ML estimates for possibly hypothetical materials (not first-principles results):

When an O monovacancy in Cu3BeO4 in P4/mmm (in the growth environment that most promotes this defect) is calculated with ML-r2SCAN with HSE06 band edges (remark: further charges may be stable), the formation energy in the +2 charge state with the Fermi level at the valence band maximum is 0.1 eV.
We ran ML-r2SCAN with HSE06 band edges on an Y-on-Nb antisite defect in YNbO4 in P2/c (in the growth environment that most promotes this defect) (remark: further charges may be stable) and found that its formation energy in the +2 charge state with the Fermi level at the valence band maximum is 1.8 eV.
We ran ML-r2SCAN with HSE06 band edges on a Ni interstitial in NiMoO4 in I4_1/a (in the growth environment that most promotes this defect) (remark: further charges may be stable) and found that its formation energy in the +2 charge state with the Fermi level at the valence band maximum is -2.6 eV.
We ran ML-r2SCAN with HSE06 band edges on an O monovacancy in ZrGe2O6 in C2/c (in the growth environment that most promotes this defect) (remark: further charges may be stable) and found that its formation energy in the +2 charge state with the Fermi level at the valence band maximum is -5.1 eV.
We ran ML-r2SCAN with HSE06 band edges on interstitial Cd in CdTe in F-43m (in the growth that favours it most) (remark: further charges may be stable) and found that its formation energy in the +2 charge state with the Fermi level at the valence band maximum is -0.6 eV.
We ran ML-r2SCAN with HSE06 band edges on Eu on Co's site in K2CoW2O9 in C2/m (in the growth that favours it most) (remark: further charges may be stable) and found that its formation energy in the +2 charge state with the Fermi level at the valence band maximum is 0.3 eV.
We ran ML-r2SCAN with HSE06 band edges on a Sn monovacancy in ordered BeGe0.5Sn0.5P2 in I-4 (in the growth environment that most promotes this defect) (remark: further charges may be stable) and found that its formation energy in the +2 charge state with the Fermi level at the valence band maximum is 1.9 eV.
When Ho substituting for Li in Li8N2Te in I4_1md (in the growth environment that most promotes this defect) is calculated with ML-r2SCAN with HSE06 band edges (remark: further charges may be stable), the formation energy in the +2 charge state with the Fermi level at the valence band maximum is -1.1 eV.
We ran ML-r2SCAN+rVV10 with HSE06 band edges on S substituting for Se in BiSe2 in C2/m (in the growth environment that most promotes this defect) (remark: further charges may be stable) and found that its formation energy in the +2 charge state with the Fermi level at the valence band maximum is 0.5 eV.
We ran ML-r2SCAN+rVV10 with HSE06 band edges on Cr substituting for Ga in BaGaAlTe4 in P4/nbm (in the growth environment that most promotes this defect) (remark: further charges may be stable) and found that its formation energy in the +2 charge state with the Fermi level at the valence band maximum is 0.9 eV.
We ran ML-r2SCAN+rVV10 with HSE06 band edges on a Se interstitial in HfSe2 in R3m (in the growth environment that most promotes this defect) (remark: further charges may be stable) and found that its formation energy in the +2 charge state with the Fermi level at the valence band maximum is 1.9 eV.
When vanadium substituting for Mg in Mg2Al2Se5 in P-3m1 (in the growth environment that most promotes this defect) is calculated with ML-r2SCAN+rVV10 with HSE06 band edges (remark: further charges may be stable), the formation energy in the +2 charge state with the Fermi level at the valence band maximum is -0.5 eV.